# Output of a DFT surrogate for materials that may not exist (not simulated directly)

1. Hf4 In3 O10 S4 Y1 in P-1, #2: ML-DFT (r2SCAN) hole mass 1.23 m_e
2. C₁₅H₁₄InNOS in P-1, #2: ML-r²SCAN+rVV10 hole mass 7.6 m_e
3. Br8 Fe2 K1 Rb1 in P-1, #2: ML-r²SCAN+U+rVV10 hole mass 5.4 m_e
4. Cd3SbI3 in Pm: ML-r²SCAN+rVV10 hole mass 0.40 m_e
5. Au1 Cl6 H1 Rb2 in I4/mmm, #139: ML-r²SCAN+rVV10 hole mass 1.75 m_e
6. Ba4 H1 Rb3 Se5 Te1 in P2₁/c, #14: ML-r²SCAN+rVV10 hole mass 3.11 m_e
7. Cl1 I5 Rb2 Th1 in I4mm, #107: ML-r²SCAN+rVV10 hole mass 1.13 m_e
8. Bi1 K2 Np1 O6 in Fm-3m, #225: ML-DFT (r2SCAN) hole mass 1.35 m_e
9. Ba4 Ge2 O12 Tc1 in R3m, #160: ML-DFT (r2SCAN) hole mass 8.9 m_e
10. Cu2MoSe4 in P-42m: ML-r²SCAN+rVV10 hole mass 0.92 m_e
11. CuBi3O9 in P212121: ML-DFT (r2SCAN) hole mass 6.7 m_e
12. Cd1 Ga4 Se5 Te4 Zn4 in R-3, #148: an ML model of a calculation of effective masses (r²SCAN on HSE06's structure, without spin-orbit coupling) mean hole mass 0.52 mₑ
13. Rb3ICl2 in P-3m1: ML-r²SCAN+rVV10 hole mass 3.8 m_e
14. Tl2Mn3Cl8 in C2/m: ML-r²SCAN+U+rVV10 hole mass 4.1 m_e
15. HgAl(BO3)2 in P-1: ML-r²SCAN+U hole mass 3.9 m_e
16. Br2 Cl4 Se1 Tl2 in I4/m, #87: ML-r²SCAN+rVV10 hole mass 1.72 m_e
17. B4 Ga2 O19 Sc5 Ta1 in P1, #1: ML-DFT (r2SCAN) hole mass 6.1 m_e
18. Bi2CoSnO6 in P-1: ML-r²SCAN+U hole mass 5.4 m_e
19. BaAl4Te7 in Pc: ML-r²SCAN+rVV10 hole mass 1.23 m_e
20. As28 Sr24 Te27 in Pm, #6: ML-r²SCAN+rVV10 hole mass 1.13 m_e
21. As2 Ba1 Mg2 in P-3m1, #164: ML-r²SCAN, averaged at 300 K, over all directions mean hole mass 0.61 mₑ
22. Ca1 H3 Li1 in Pnma, #62: ML-DFT (r2SCAN) hole mass 1.20 m_e
23. Cd1 In4 Sb4 Se1 in Cm, #8: ML-r²SCAN+rVV10 hole mass 0.33 m_e
24. Sr2AlZnO5 in C2/m: ML-DFT (r2SCAN) hole mass 2.93 m_e
25. C₁₀H₇BF₂N₂O₂ in P-1, #2: ML-r²SCAN+rVV10 hole mass 5.3 m_e
26. Cu₆H₂₂C₁₆S₅N₄ in P-1, #2: ML-r²SCAN+rVV10 hole mass 5.8 m_e
27. C₂₈H₄₆Li₂N₄ in P-1, #2: ML-r²SCAN+rVV10 hole mass 10.0 m_e
28. Cs6 Ge3 Pb4 Te16 in Cm, #8: ML-r²SCAN+rVV10 hole mass 1.13 m_e
29. Fe1 O3 Te1 in I-4, #82: ML-r²SCAN+U hole mass 15.7 m_e
30. AlHO in P4/nmm: ML-DFT (r2SCAN) hole mass 1.26 m_e
31. C₈H₁₃CdCl₂N₅O₄ in P-1, #2: ML-r²SCAN+rVV10 hole mass 8.6 m_e
32. Ca1 La2 O4 in Fd-3m, #227: ML-r²SCAN+rVV10, averaged at 300 K mean hole mass 2.97 mₑ